Machine-learning estimates, not calculations

Task: estimate the surrogate HSE result for a Cu–Cu defect pair (Cu<sub>i</sub>–Cu<sub>Zr</sub>) in monoclinic zirconia in P2<sub>1</sub>/c, no. 14.
Answer: binding energy E<sub>b</sub> (isolated defects minus complex) for E<sub>F</sub> at midgap 1.86 eV

Task: estimate the ML-estimated HSE result for a H–In defect pair (H<sub>i</sub>–In<sub>Mg</sub>) in rock-salt magnesium oxide.
Answer: binding energy E<sub>b</sub> (isolated defects minus complex) for neutral defects 2.77 eV

Q: What does ML-predicted HSE give for a C–vacancy defect pair (C<sub>i</sub>–Va<sub>Al</sub>) in 2H-aluminum nitride (remark: shallow levels aren't counted)?
A: The trap depth E<sub>c</sub> − E<sub>t</sub> (1+/3+) is 4.79 eV.

Task: estimate the ML-predicted r²SCAN result for Se<sub>i</sub> diffusion in hexagonal lanthanum oxide (q=0).
Answer: migration barrier 0.79 eV

Task: estimate the estimated HSE result for an O–La defect pair (O<sub>i</sub>–La<sub>Hf</sub>) in m-hafnium oxide (remark: shallow levels aren't counted).
Answer: trap level E<sub>t</sub> − E<sub>v</sub> (1+/2+) 0.45 eV

Task: estimate the ML-predicted HSE result for a F–Br defect pair (F<sub>O</sub>–Br<sub>O</sub>) in alpha-alumina in R-3c, no. 167 (remark: shallow levels aren't counted).
Answer: trap level E<sub>t</sub> − E<sub>v</sub> (2-/0) 7.55 eV

Task: estimate the estimated r²SCAN result for Br<sub>i</sub> diffusion in rhombohedral lithium tantalate (q=-1).
Answer: migration barrier 1.05 eV

Task: estimate the ML-predicted HSE result for Ba on W's site next to N on S's site in 2H-WS2 in P63/mmc.
Answer: binding energy E<sub>b</sub> (isolated defects minus complex) for E<sub>F</sub> at midgap 0.46 eV

Task: estimate the surrogate HSE result for a P–N defect pair (P<sub>O</sub>–N<sub>O</sub>) in alpha-quartz germanium dioxide in P3<sub>1</sub>21, no. 152.
Answer: binding energy E<sub>b</sub> (isolated defects minus complex) for N<sub>O</sub><sup>1+</sup> + P<sub>O</sub><sup>3+</sup> -> (N<sub>O</sub>–P<sub>O</sub>)<sup>4+</sup> 1.7 eV

Q: What does estimated HSE give for a F–Mg defect pair (F<sub>i</sub>–Mg<sub>Sc</sub>) in cubic scandium oxide (remark: shallow levels aren't counted)?
A: The trap level E<sub>t</sub> − E<sub>v</sub> (2-/1-) is 1.68 eV.

Q: What does surrogate HSE give for As migration by the interstitial mechanism in ZnO in P63mc (wurtzite, charge -1)?
A: The migration barrier is 1.08 eV.

Q: What does estimated HSE give for a Te–Cl defect pair (Te<sub>Ge</sub>–Cl<sub>Ge</sub>) in diamond-cubic germanium in Fd-3m, no. 227?
A: The binding energy E<sub>b</sub> (isolated defects minus complex) for neutral defects is 1.99 eV.

Q: What does surrogate HSE give for a Mg–Hf defect pair (Mg<sub>Ga</sub>–Hf<sub>Ga</sub>) in wurtzite gallium nitride?
A: The binding energy E<sub>b</sub> (isolated defects minus complex) for E<sub>F</sub> at the CBM is 0.54 eV.

Q: What does estimated HSE give for a Sc–Ga defect pair (Sc<sub>In</sub>–Ga<sub>In</sub>) in bixbyite indium oxide?
A: The binding energy E<sub>b</sub> (isolated defects minus complex) for Ga<sub>In</sub><sup>0</sup> + Sc<sub>In</sub><sup>0</sup> -> (Ga<sub>In</sub>–Sc<sub>In</sub>)<sup>0</sup> is -0.01 eV.

Q: What does ML-predicted r²SCAN give for vacancy-mediated Br diffusion on the N sublattice in WC-type tantalum nitride?
A: The migration barrier is 4.88 eV.

Q: What does estimated HSE give for Be on Ga's site next to interstitial Co in zinc-blende GaP in F-43m (remark: shallow levels aren't counted)?
A: The trap depth E<sub>c</sub> − E<sub>t</sub> (1-/0) is 0.02 eV.